Estimates for ideal, clean interfaces

ML-r2SCAN+rVV10 run on hexagonal Cd(0001) grown on fcc Au(110) finished: work of separation = 1.95 J/m²
ML-r2SCAN+rVV10 run on FeB-type ZrGe(010) grown on C49 ZrSi2(021) finished: work of separation = 2.49 J/m²
ML-r2SCAN+rVV10 run on monoclinic HfSe3(10-1) grown on cubic InAs(110) finished: work of separation = 0.49 J/m²
ML-r2SCAN+rVV10 run on Cmce LaOS(201) on F-43m SiC(110) finished: work of separation = 1.7 J/m²
ML-r2SCAN+rVV10 run on orthorhombic Pd7Se4(110) grown on hexagonal TaB2(0001) finished: work of separation = 3.88 J/m²
ML-r2SCAN+rVV10 run on cubic Cu3Au(110) grown on TiO2(101) (I41/amd) (remark: this method failed a lab check: work of separation) finished: work of separation = 0.98 J/m²
ML-r2SCAN+rVV10 run on P63/mmc Ru(10-10) on Pm-3m SmRh(110) finished: work of separation = 3.78 J/m²
ML-r2SCAN+rVV10 run on L12 ThRh3(100) grown on tetragonal SrS2(112) (remark: this method failed a lab check: work of separation) finished: work of separation = 3.18 J/m²